# Values estimated by a neural network for materials that may not exist (not calculations)

ML-hybrid DFT (HSE06) run on (01-12) CaSr(CO3)2 surface (space group R-3, no. 148), from the bulk band edges finished: E_vac − E_VBM = 7.90 eV
ML-r2SCAN+rVV10 run on bilayer AsNiTe5 (remark: this method failed a lab check) finished: interlayer separation energy = 0.426 J/m2
an ML model of a dielectric-dependent hybrid + spin-orbit coupling run on Ba0.5Ca0.5HfO3/BaZr0.75Ti0.25O3 heterojunction, coherently strained to (001)-oriented NdScO3 (remark: this method failed a lab check) finished: band offset CBM(BaZr0.75Ti0.25O3) − CBM(Ba0.5Ca0.5HfO3) = -1.47 eV
ML-r2SCAN+rVV10 with HSE06 band edges run on Fm-3m Mg2Si (111)/C2/c Nb2O5 (001) finished: band offset VBM(Mg2Si) − VBM(Nb2O5) = 3.91 eV
ML-DFT (r2SCAN) run on HfTiGa2 (space group P4/mmm, no. 123) finished: ωp = 4.97 eV
ML-r2SCAN+rVV10 run on Hf0.46Al0.28La0.26O1.73 glass (remark: a learned potential made the glass) finished: ΔEf = -3.63 eV per atom
ML-r2SCAN with HSE06 band edges run on PtCoO2/GaN (10-10) metal-semiconductor junction (remark: this method failed a lab check) finished: n-type SBH = 1.47 eV
ML-r2SCAN+rVV10 run on P2/c GdNbO4 (010) covered by Im-3m Nb (110) (remark: this method failed a lab check) finished: work of interfacial separation = 1.89 J/m2
ML-DD-RSH-CAM run on Li4HgAs2 (space group R-3m, no. 166), Ca-for-Li substitution (Ca_Li) (remark: further charges may be stable) finished: (0/-) thermodynamic transition level above the valence band edge = 1.68 eV
ML-DFT (r2SCAN) run on Zn0.56B0.29Si0.15O1.295 glass (remark: a learned potential made the glass) finished: static dielectric constant ε0 = 8.5
ML-r2SCAN+rVV10 with HSE06 band edges run on Cmcm TaB(111) on I-42m Cu2HgGeS4(001) (remark: this method failed a lab check) finished: n-type SBH = 0.36 eV
ML-r2SCAN with hybrid band edges run on a-Hf0.8Ho0.2O1.9/4H-SiC (remark: a learned potential made the glass; this method failed a lab check; 4f levels left out) finished: band offset CBM(Hf0.8Ho0.2O1.9) − CBM(4H-SiC) = 0.74 eV